Ta3Ni (R-3c), (10-11) surface by ML-r²SCAN => specific surface energy 2.77 J/m^2